Values estimated by a neural network for possibly hypothetical materials:

crystal & space group & system & functional & ionization potential [eV] \\
\hline
(130) NaZn(SO$_4$)F surface & C2/c, #15 & from the bulk band edges & ML-hybrid DFT (HSE06) & 8.74 \\
(110) Sc$_2$SnS$_5$ surface & C2/m, #12 & from the bulk band edges & ML-hybrid DFT (HSE06) & 6.72 \\